These calculated values have been blurred a little, so none is exact

[approximate hybrid DFT (HSE06)] HZO (Pc, monoclinic), nearest-neighbor Al_Hf–Y_Zr pair, atomically ordered alloy (remark: the host may rearrange around Al_Hf–Y_Zr(0)): binding energy (positive if they attract) (between neutral defects) = 1.2 eV
[approximate hybrid DFT (HSE06)] c-boron arsenide, nearest-neighbor Be_B–V_As pair (remark: Be_B–v_As(-1) can rearrange into a lower defect; Be_B–v_As can rearrange into a lower defect): transition level above valence band (0/-1) = 1.37 eV
[approximate hybrid DFT (HSE06)] silicon, nearest-neighbor Bi_Si–Te_Si pair: binding energy (positive if they attract) (Bi_Si(+1) + Te_Si(+2) → Bi_Si–Te_Si(+3)) = -0.65 eV
[approximate hybrid DFT (HSE06)] monoclinic hafnium oxide (P21/c, monoclinic), nearest-neighbor F_O–Sr_Hf pair (remark: the host may rearrange around F_O–Sr_Hf(+2); a lower state of F_O–Sr_Hf(+2) may be missing; the host may rearrange around Sr_Hf(+2)): binding energy (positive if they attract) (Fermi level at the host's own trapped hole's level) = -0.01 eV
[approximate hybrid DFT (HSE06)] 4H-silicon carbide, nearest-neighbor Cl_C–V_C pair (remark: Cl_C–v_C(+5) may not be converged; Cl_C–v_C(+4) may not be converged): transition level above valence band (+5/+4) = -0.01 eV
[approximate hybrid DFT (HSE06)] IGZO (P2/m, monoclinic), Hf diffusing interstitially, ordered crystalline, net charge +4 (remark: In r2SCAN a form with the displaced host atom further from the guest, or the host further rearranged, lies up to 0.9 eV below the lowest compact form): migration barrier (along [0 1 0]) = 1.6 eV
[approximate hybrid DFT (HSE06)] tetragonal strontium titanate, nearest-neighbor F_O–Na_Sr pair (remark: sensitive to the host's soft mode; the perfect host can distort, which the reference lacks): binding energy (positive if they attract) (F_O(+1) + Na_Sr(-1) → F_O–Na_Sr(0)) = -0.07 eV
[approximate hybrid DFT (HSE06)] MgO (Fm-3m), vacancy of Mg next to a vacancy of O: transition level above valence band (+1/0) = 0.45 eV
[approximate hybrid DFT (HSE06)] sapphire (alumina), Be_Al defect: transition level above valence band (+2/+1) = -0.08 eV
[approximate hybrid DFT (HSE06)] HfSiO4 (I41/amd), F on O's site next to a vacancy of O: transition level above valence band (+1/-1) = 5.22 eV
[approximate hybrid DFT (HSE06)] C-type scandium oxide, nearest-neighbor Zr_Sc–V_O pair: binding energy (positive if they attract) (Zr_Sc(+1) + v_O(+2) → Zr_Sc–v_O(+3)) = -0.9 eV
[approximate hybrid DFT (HSE06)] hexagonal lanthanum oxide, nearest-neighbor Al_La–O_i pair: transition level above valence band (+1/0) = 0.95 eV
[approximate hybrid DFT (HSE06)] zinc oxide, nearest-neighbor Ag_Zn–S_O pair (remark: Ag_Zn–S_O(+5) can rearrange into a lower defect; Ag_Zn–S_O(+5) has rearranged away from the named sites; the host may rearrange around Ag_Zn–S_O(+5); Ag_Zn–S_O(+5) may not be converged; the host may rearrange around S_O(+2)): binding energy (positive if they attract) (Ag_Zn(+1) + S_O(+2) + 2 h⁺ → Ag_Zn–S_O(+5)) = 4.19 eV
[approximate hybrid DFT (HSE06)] tetragonal rutile tin dioxide, nearest-neighbor Ga_Sn–Sb_Sn pair: binding energy (positive if they attract) (Fermi level at mid-gap) = 0.54 eV
[approximate hybrid DFT (HSE06)] gallium nitride, nearest-neighbor C_Ga–V_N pair (remark: C_Ga–v_N can rearrange into a lower defect): binding energy (positive if they attract) (between neutral defects) = 2.26 eV
[approximate hybrid DFT (HSE06)] BN (P63/mmc), H migration by the interstitial mechanism, hexagonal, charge +1: migration barrier (within the (0 0 1) plane) = 0.62 eV
[approximate hybrid DFT (HSE06)] aluminum nitride, nearest-neighbor Si_Al–V_Al pair (remark: v_Al can rearrange into a lower defect): binding energy (positive if they attract) (Si_Al(+1) + v_Al(-3) → Si_Al–v_Al(-2)) = 1.89 eV
[approximate hybrid DFT (HSE06)] monoclinic gallium oxide, nearest-neighbor Ca_Ga–N_O pair (remark: Ca_Ga–N_O(+1) has rearranged away from the named sites; the host may rearrange around Ca_Ga–N_O(+1)): transition level above valence band (+1/-1) = 2.6 eV
[approximate hybrid DFT (HSE06)] carbon (Fd-3m, cubic), diffusion of the Ga_C-V_C complex, diamond-cubic, doubly negative, unpaired electrons: 1 (remark: r2SCAN's barrier changed by -0.39 eV from the smaller supercell to the larger, so it may not be converged in the cell's size): migration barrier (in all three dimensions) = 8.35 eV
[approximate hybrid DFT (HSE06)] 2H-MoS2 (P63/mmc), Cl on S's site next to Ti on Mo's site: binding energy (positive if they attract) (between neutral defects) = 1.08 eV
[approximate hybrid DFT (HSE06)] sinoite (disilicon dinitride oxide), nearest-neighbor V_N–H_i pair (remark: v_N–H_i can rearrange into a lower defect; v_N can rearrange into a lower defect): binding energy (positive if they attract) (v_N(+1) + H_i(+1) → v_N–H_i(+2)) = -0.17 eV
[approximate hybrid DFT (HSE06)] cuprite cuprous oxide, nearest-neighbor Na_Cu–V_Cu pair: binding energy (positive if they attract) (Fermi level at the conduction band's bottom) = 0.83 eV
[approximate hybrid DFT (HSE06)] zinc-blende CdTe (F-43m), Cl on Te's site next to a vacancy of Te (remark: the host may rearrange around Cl_Te–v_Te(+1)): binding energy (positive if they attract) (between neutral defects) = -0.09 eV
[approximate DFT (r2SCAN)] tin monoxide (P4/nmm, tetragonal), S diffusing interstitially, tetragonal, net charge 0: migration barrier (within the (0 0 1) plane) = 1.25 eV
[approximate hybrid DFT (HSE06)] α-quartz silica, nearest-neighbor Hf_Si–Hf_Si pair: binding energy (positive if they attract) (Hf_Si(-1) + Hf_Si(0) → Hf_Si–Hf_Si(-1)) = 0.43 eV
[approximate hybrid DFT (HSE06)] monoclinic zirconia, nearest-neighbor Nb_Zr–F_i pair (remark: Nb_Zr–F_i can rearrange into a lower defect): transition level above valence band (0/-1) = 3.85 eV
[approximate hybrid DFT (HSE06)] rutile germanium dioxide, nearest-neighbor F_O–F_O pair: binding energy (positive if they attract) (Fermi level at the valence band's top) = 0.09 eV
[approximate hybrid DFT (HSE06)] gallium phosphide, nearest-neighbor O_P–Zn_Ga pair: transition level above valence band (0/-2) = 1.87 eV
[approximate hybrid DFT (HSE06)] TiO2 (I41/amd), Zr migration by the vacancy mechanism, anatase, on Ti's site, paired with a vacancy of Ti, charge -4 (remark: The r2SCAN search in 96 sites also met a path whose top is at only about 2.0 eV): migration barrier (in all three dimensions) = 2.58 eV
[approximate hybrid DFT (HSE06)] gallium arsenide, nearest-neighbor As_Ga–Ga_As pair: transition level above valence band (+1/0) = 0.6 eV
[approximate DFT (r2SCAN)] SiGe (F-43m, cubic), Mn diffusing interstitially, ordered zinc-blende, singly positive, unpaired electrons: 4: migration barrier (in all three dimensions) = 0.42 eV
[approximate DFT (r2SCAN)] titanium disilicide (Fddd, orthorhombic), diffusion of the Cr_Ti-V_Ti complex, C54: migration barrier (along [0 1 1]) = 3.7 eV